Estimates, from a fitted model

For each compound: ML-estimated highest Γ-point phonon frequency [cm⁻¹]; ML-estimated formation enthalpy [eV/at.]
Cr3Cu3Rh4Se18 (chromium copper rhodium selenide), 290 -0.47
Ba4TiHf3O12 (barium titanium hafnium oxide), 740 -3.63
Sr2SbInS6, 350 -1.26
F6 Si1 V2, 690 -2.96
Na0.95Li0.05I (sodium lithium iodide), 150 -1.48
SrMg(SiO3)2 (space group R-3), 1100 -3.32
Li2Mo3SmO8 (lithium molybdenum samarium oxide), 770 -2.44
B2 Mn1 Ni1 O6, 1200 -2.14
InAs0.39Sb0.61, 210 -0.20
Ge2 In2 Na2 P2 Se11, 400 -0.52
Cu0.03As1.93S0.01Te2.94, 200 -0.05
DyGdO3, 610 -3.84
Ca0.1Cu1.9MoO4 (calcium copper molybdenum oxide) (space group P1), 880 -1.43
Ba1 O6 Te1 Ti1, 760 -2.48
SmPPd, 270 -1.37
F2, 1100 -0.22
ScAsO4, 910 -2.58
Ba1.75Sr0.25MgTeO6 (space group Fm-3m), 740 -2.66
Ba0.23Sr0.77TiO3 (barium strontium titanium oxide), 660 -3.46
Mg0.87Zn0.13S, 360 -1.63
Ca3NiO4 (calcium nickel oxide), 520 -2.74
Ag2WCl6 (silver tungsten chloride), 350 -0.86
Mn0.4Fe0.6CO3, 1400 -1.65
KSc3Sn2Br14 (potassium scandium tin bromide), 260 -1.59
EuBe2H6 (europium beryllium hydride) (space group Fm-3m), 1900 -0.33
Cu0.92Ba0.0414Co2.0286S4 (copper barium cobalt sulfide), 400 -0.53
CdPbO3 (cadmium lead oxide), 550 -1.14
N1 Nb1 S1, 670 -1.06
Rb2KIn0.9Ce0.1F6, 500 -3.04
Ag1 Cl1 Te4, 200 -0.19
AgTm2Br5, 200 -1.73
LiBr0.96Cl0.04, 190 -1.83